Approximate values from a learned model for materials that may not exist (not first-principles results)

| Compound | Symmetry | Method | Mean sound velocity vm [km/s] |
|---|---|---|---|
| Nb8Ir7PdPt16 | P4/mmm | ML-r²SCAN | 3.05 |
| SrVRuO | P2/m, no. 10 | ML-r²SCAN | 3.08 |
| Zn2RhO2(TeO4) | C2/c | ML-r²SCAN | 3.01 |
| Mo3Re3C | Fd-3m, no. 227 | ML-r²SCAN | 3.46 |
| La18Y12Mg10C5O5 | P-6m2, no. 187 | ML-r²SCAN | 2.68 |
| Bi5Sb2O12 | C2/m, no. 12 | ML-r²SCAN | 2.28 |
| Ag3TaSe3Te | Pc | ML-r2SCAN+rVV10 | 1.38 |
| In2B8O15 | P2/c | ML-r²SCAN | 4.48 |
| La6PtSn2 | Fm-3m | ML-r²SCAN | 1.84 |
| SrHgSbO6 | P-31c, no. 163 | ML-r²SCAN | 2.54 |
| HfZr2N | R-3m | ML-r²SCAN | 3.21 |
| Mg3Au | P-3c1, no. 165 | ML-r²SCAN | 2.68 |
| La2Cu2Ni | Immm, no. 71 | ML-r²SCAN | 1.55 |
| Sc3Pd2Mo | P4/mmm, no. 123 | ML-r²SCAN | 2.67 |
| GaTiGe2N6 | Ibam, no. 72 | ML-r2SCAN+U | 4.53 |
| Ba4Sr3Zn6Ga6Se22 | P2, no. 3 | ML-r²SCAN | 2.31 |
| AuTaO4 | Imma, no. 74 | ML-r²SCAN | 2.84 |
| Ca2ZrCo4As3 | P-4m2 | ML-r²SCAN | 3.35 |
| SrRhPt2 | Cmcm | ML-r2SCAN+rVV10 | 2.38 |
| LaY2Al8Fe5Ru3 | P4/nmm | ML-r²SCAN | 3.61 |
| Ag2Sr2Zr7 | I41/amd, no. 141 | ML-r2SCAN+U | 2.46 |
| Ta2CrMn8Al | Cm, no. 8 | ML-r²SCAN | 3.50 |
| AgCu2 | P-3m1, no. 164 | ML-r²SCAN | 2.23 |
| CaMg2AsF3 | C2221, no. 20 | ML-r²SCAN | 3.69 |